Estimates, from a fitted model

In Cs0.5Na1.5Hg3S4, ML-estimated band gap is 3.08 eV.

The ML-estimated enthalpy of formation of Ag1 Co2 Sn1 lies near 0.04 eV/atom.

Quick answer: O3 Pt1 Sr1 has a room-temperature ML-estimated refraction index of 2.61.

ML-estimated linear thermal expansion coefficient [Yb₀.₁₄Sc₀.₈₆BO₃] = 4.2 ppm/K

What's the ML-estimated lattice parameter c of P1 Ru2 Sc1 Si1 (I4/mmm)? It's 5.75 Å.

Key facts about Cd0.05Mn0.95Se (P63mc)
• ML-estimated band gap: 3.37 electron volts

Ga₀.₉Al₀.₁ has an ML-estimated stiffness coefficient C12 that is 29.6 GPa.

We take the ML-estimated lattice constant a of Al4 Er1 Fe2 [I4/mmm] to be 9.64 Å.